At the ML-r2SCAN level, Mg4Ir2Sc5 (#55) shows a predicted band gap of 0.00 eV.